Estimates for ideal, clean interfaces

ML-estimated r2SCAN+rVV10 predicts that a TmTl(110) (Pm-3m)/BaBiO₃(111) (C2/m) junction (remark: this method failed a lab check: work of separation) has a work of separation of 3.68 J/m2.
ML-estimated r2SCAN+rVV10 gives Fd-3m Mg2GeO4(111) on F-43m ZnSe(110) a work of separation of 1.28 J/m2.
ML-estimated r2SCAN+rVV10 gives a HfSi(210) (Pnma)/MgTe₂(100) (Pa-3) junction (remark: this method failed a lab check: work of separation) a work of separation of 1.09 J/m2.
ML-estimated r2SCAN+rVV10 gives P-421m BaSe3(100) on R-3m Sb2Te2Se(0001) a work of separation of 0.32 J/m2.
ML-estimated r2SCAN+rVV10 predicts that a Ta₃B₂(100) (P4/mbm)/ScAlN₂(100) (Pmc2₁) [wurtzite (11-20)] junction (remark: this method failed a lab check: work of separation) has a work of separation of 2.55 J/m2.
ML-estimated r2SCAN+rVV10 gives a Pt₃Te₄(0001) (R-3m)/CaAgP(0001) (P-62m) junction (remark: this method failed a lab check: work of separation) a work of separation of 0.79 J/m2.
ML-estimated r2SCAN+rVV10 predicts that a Ta₂N(10-10) (P-31m)/CuInSe₂(101) (I-42d) junction (remark: this method failed a lab check: work of separation) has a work of separation of 2.25 J/m2.
ML-estimated r2SCAN+rVV10 predicts that a Ru₅Si₃(010) (Pbam)/La(100) (Fm-3m) junction has a work of separation of 3.6 J/m2.
ML-estimated r2SCAN+rVV10 gives I4/mmm Pt2Si(112) on Fd-3m Ge(100) (remark: this method failed a lab check: work of separation) a work of separation of 2.49 J/m2.
ML-estimated r2SCAN+rVV10 predicts that an Ag₃Sn(001) (Pmmn)/Mo₂B(101) (I4/mcm) junction has a work of separation of 2.79 J/m2.
ML-estimated r2SCAN+rVV10 gives an YZn(111) (Pm-3m)/Ag₂SiS₃(10-1) (P2₁/c) junction (remark: this method failed a lab check: work of separation) a work of separation of 1.53 J/m2.
ML-estimated r2SCAN+rVV10 gives a ZrSi(001) (Cmcm)/Nb₅Te₄(100) (I4/m) junction a work of separation of 1.13 J/m2.
ML-estimated r2SCAN+rVV10 predicts that a WSi₂(001) (I4/mmm)/AgYTe₂(101) (P-42₁m) junction (remark: this method failed a lab check: work of separation) has a work of separation of 1.18 J/m2.
ML-estimated r2SCAN+rVV10 gives a MgAg(100) (Pm-3m)/AlGaN₂(110) (Pmc2₁) [wurtzite (10-10)] junction (remark: this method failed a lab check: work of separation) a work of separation of 1.91 J/m2.
ML-estimated r2SCAN+rVV10 gives a ScPt(110) (Pm-3m)/Ta₃Al₂C(110) (P4₁32) junction a work of separation of 3.31 J/m2.
ML-estimated r2SCAN+rVV10 gives Sr(111) on MoSi2(101) (molybdenum disilicide structure) (remark: this method has passed no lab check, and failed one on pairs that react) a work of separation of 2.12 J/m2.
ML-estimated r2SCAN+rVV10 predicts that a Ti₃AlC(100) (Pm-3m)/CdSe(100) (F-43m) junction (remark: this method failed a lab check: work of separation) has a work of separation of 2.27 J/m2.
ML-estimated r2SCAN+rVV10 gives C2/m Ta2Te3(20-1) on Cmm2 V2MoO8(010) (remark: this method failed a lab check: work of separation) a work of separation of 0.36 J/m2.
ML-estimated r2SCAN+rVV10 predicts that a TaB(010) (Cmcm)/ZrSi₂(010) (Cmcm) junction has a work of separation of 4.83 J/m2.
ML-estimated r2SCAN+rVV10 gives a LaNi₂(110) (Fd-3m)/SrCl₂(110) (Fm-3m) junction (remark: this method failed a lab check: work of separation) a work of separation of 0.87 J/m2.
ML-estimated r2SCAN+rVV10 gives a Cu₂ZnSiTe₄(103) (I-42m)/InN(10-10) (P6₃mc) junction a work of separation of 0.99 J/m2.
ML-estimated r2SCAN+rVV10 gives Pnma SrCO3(101) on Fd-3m La2Zr2O7(110) a work of separation of 0.84 J/m2.
ML-estimated r2SCAN+rVV10 gives a NbP(103) (I4₁md)/KLaO₂(0001) (R-3m) junction (remark: this method failed a lab check: work of separation) a work of separation of 0.46 J/m2.
ML-estimated r2SCAN+rVV10 gives a Cu₂SnTe₃(101) (Imm2)/CaMg₂N₂(0001) (P-3m1) junction (remark: this method failed a lab check: work of separation) a work of separation of 0.67 J/m2.